# Approximate values from a learned model for possibly hypothetical materials (not first-principles results)

ML-r2SCAN+U gives FMnO$_3$Ta (No. 2) (remark: without LO-TO splitting) a highest Γ-point phonon frequency of 903 cm-1.
ML-r²SCAN gives B$_2$GaO$_6$Sb (No. 148) (remark: without LO-TO splitting) a highest Γ-point phonon frequency of 1221 cm-1.
ML-r2SCAN+rVV10 predicts that GeS$_2$Sr (No. 6) (remark: without LO-TO splitting) has a highest Γ-point phonon frequency of 336 cm-1.
ML-r2SCAN+rVV10 predicts that VAg3Se3S (Pca21) (remark: without LO-TO splitting) has a highest Γ-point phonon frequency of 413 cm-1.
ML-r²SCAN predicts that Mn2Ag3SnP3S12 (P-1) (remark: without LO-TO splitting) has a highest Γ-point phonon frequency of 556 cm-1.
ML-r2SCAN+U predicts that Ra2MnO3 (C2/c) (remark: without LO-TO splitting) has a highest Γ-point phonon frequency of 572 cm-1.
ML-r2SCAN+U predicts that V7O13 (P1) (remark: without LO-TO splitting) has a highest Γ-point phonon frequency of 759 cm-1.
ML-r2SCAN+U gives BaFeO$_6$Te (No. 149) (remark: without LO-TO splitting) a highest Γ-point phonon frequency of 687 cm-1.
ML-r²SCAN gives NbGaMoH$_{10}$C$_7$O$_{12}$ (No. 8) (remark: without LO-TO splitting) a highest Γ-point phonon frequency of 3338 cm-1.
ML-r2SCAN0 gives Bi$_2$O$_{22}$Pt$_3$Sr$_9$Zr$_2$ (No. 130) (remark: without LO-TO splitting) a highest Γ-point phonon frequency of 777 cm-1.
ML-r²SCAN gives intermetallic V$_2$Os (No. 60) (remark: without LO-TO splitting) a highest Γ-point phonon frequency of 341 cm-1.
ML-r2SCAN+rVV10 gives C$_{10}$H$_{16}$O$_4$Se$_2$ (No. 42) (remark: without LO-TO splitting) a highest Γ-point phonon frequency of 3127 cm-1.
ML-r²SCAN predicts that Ga2HfS5 (Cmcm) (remark: without LO-TO splitting) has a highest Γ-point phonon frequency of 419 cm-1.
ML-PBEsol+U predicts that the barium plutonium oxide Ba$_4$Pu$_3$O$_{10}$ (No. 119) (remark: without LO-TO splitting) has a highest Γ-point phonon frequency of 610 cm-1.
ML-r2SCAN+rVV10 predicts that Cl$_2$H$_2$Th (No. 12) (remark: without LO-TO splitting) has a highest Γ-point phonon frequency of 1573 cm-1.
ML-r2SCAN+rVV10 predicts that Na3Zn2Se11 (Amm2) (remark: without LO-TO splitting) has a highest Γ-point phonon frequency of 283 cm-1.
ML-r²SCAN gives Sr3Al2O6 (P1) (remark: without LO-TO splitting) a highest Γ-point phonon frequency of 842 cm-1.
ML-r2SCAN+rVV10 gives the yttrium aluminum titanium oxide YAlTiO$_5$ (No. 55) (remark: without LO-TO splitting) a highest Γ-point phonon frequency of 870 cm-1.
ML-r2SCAN+rVV10 gives KBaCaYTe4 (P2/m) (remark: without LO-TO splitting) a highest Γ-point phonon frequency of 189 cm-1.
ML-r²SCAN gives eta-CFe$_2$ (remark: without LO-TO splitting) a highest Γ-point phonon frequency of 691 cm-1.
ML-r²SCAN predicts that AlIO$_6$Sr (No. 8) (remark: without LO-TO splitting) has a highest Γ-point phonon frequency of 776 cm-1.
ML-r2SCAN+rVV10 gives Ca$_3$OSi (No. 74) (remark: without LO-TO splitting) a highest Γ-point phonon frequency of 426 cm-1.
ML-r2SCANh predicts that Ca23MgSn4O32 (Cmmm) (remark: without LO-TO splitting) has a highest Γ-point phonon frequency of 588 cm-1.
ML-r²SCAN gives GeMg$_2$S$_4$ (No. 62) (remark: without LO-TO splitting) a highest Γ-point phonon frequency of 434 cm-1.